Estimated by a model fitted to DFT

| crystal | functional | remark | result |
|---|---|---|---|
| zirconium (0001) coating on tantalum monoboride (101) | estimated r2SCAN+rVV10 | this method has passed no lab check, and failed one on pairs that react | interfacial cleavage energy 4.26 J/m² |
| tantalum disilicide (10-10)/diyttrium carbide (10-14) interface | estimated r2SCAN+rVV10 | - | work of separation (WoS) 2.87 J/m² |
| Ti<sub>4</sub>O<sub>5</sub> (100)/rhenium (10-11) interface | estimated r2SCAN+rVV10 | - | work of separation (WoS) 4.07 J/m² |
| SrPd<sub>5</sub> (10-10)/zirconium (10-10) interface | estimated r2SCAN+rVV10 | - | work of separation (WoS) 5.15 J/m² |
| P-3m1 Co2AlSi2(0001) on C2/c NdNbO4(22-1) | estimated r2SCAN+rVV10 | this method failed a lab check: work of separation | work of separation (WoS) 1.44 J/m² |
| Os(0001) on ZrC(001) (rock salt structure) | estimated r2SCAN+rVV10 | this method has passed no lab check, and failed one on pairs that react | interfacial cleavage energy 3.41 J/m² |
| praseodymium (0001)/copper aluminum disulfide (110) interface | estimated r2SCAN+rVV10 | this method failed a lab check: work of separation | work of separation (WoS) 1.82 J/m² |
| LaNi<sub>2</sub> (100)/cubic zinc sulfide (100) interface | estimated r2SCAN+rVV10 | this method failed a lab check: work of separation | work of separation (WoS) 2.49 J/m² |
| vanadium aluminum carbide (0001)/niobium pentoxide (111) interface | estimated r2SCAN+rVV10 | this method failed a lab check: work of separation | work of separation (WoS) 3.35 J/m² |
| cerium (111) coating on polar orthorhombic hafnia-structured hafnium oxide (100) | estimated r2SCAN+rVV10 | this method failed a lab check: a work of adhesion's change between two substrates | interfacial cleavage energy 2.05 J/m² |
| Mo<sub>3</sub>B<sub>2</sub> (110)/ruthenium dioxide (100) interface | estimated r2SCAN+rVV10 | - | work of separation (WoS) 4.39 J/m² |
| Cu(001) on NiSi(210) (MnP structure) | estimated r2SCAN+rVV10 | this method has passed no lab check, and failed one on pairs that react | interfacial cleavage energy 3.04 J/m² |
| P-3m1 Ta2C(01-11) on R-3 SbI3(10-11) | estimated r2SCAN+rVV10 | this method failed a lab check: work of separation | work of separation (WoS) 1.61 J/m² |
| calcium (001) coating on tungsten dioxide (100) | estimated r2SCAN+rVV10 | this method has passed no lab check, and failed one on pairs that react | interfacial cleavage energy 2.15 J/m² |
| R-3c Ni3C(01-12) on Pm-3m AuZn(110) | estimated r2SCAN+rVV10 | - | work of separation (WoS) 3.28 J/m² |
| hafnium diboride (11-20)/Bi<sub>2</sub>MoO<sub>6</sub> (100) interface | estimated r2SCAN+rVV10 | this method failed a lab check: work of separation | work of separation (WoS) 2.34 J/m² |